Machine-learning estimates, not calculations

Interstitial Zn diffusion in Si3N4 (space group P63/m) (β-phase, q = 0) was studied in surrogate r2SCAN, where its migration barrier equals 0.09 eV.
P migration by the interstitial mechanism in WSe2 (space group P63/mmc) (bulk 2H, charge -1) was studied in ML-HSE06, where its migration barrier equals 1.28 eV.